Approximate values from a learned model (not first-principles results).

When amorphous Ti<sub>20.9</sub>Si<sub>7.7</sub>Sc<sub>3.5</sub>Zn<sub>2.8</sub>O<sub>65.2</sub> is calculated with ML-r2SCAN with HSE06's shift (remark: a learned potential made the glass; this method failed a lab check), the predicted optical band gap (Tauc) is 4.24 eV.
We ran ML-r2SCAN with HSE06's shift on amorphous La<sub>37.2</sub>Ge<sub>2.4</sub>O<sub>60.5</sub> (remark: a learned potential made the glass; this method failed a lab check) and found that its predicted optical band gap (Tauc) is 4.88 eV.
We ran ML-r2SCAN with HSE06's shift on amorphous Ta<sub>22.8</sub>Y<sub>8</sub>O<sub>69.1</sub> (remark: a learned potential made the glass; this method failed a lab check) and found that its predicted optical band gap (Tauc) is 4.79 eV.
We ran ML-r2SCAN with HSE06's shift on amorphous Pb<sub>30.1</sub>Ca<sub>27.8</sub>O<sub>10.5</sub>N<sub>31.6</sub> (remark: a learned potential made the glass; this method failed a lab check) and found that its predicted optical band gap (Tauc) is 1.99 eV.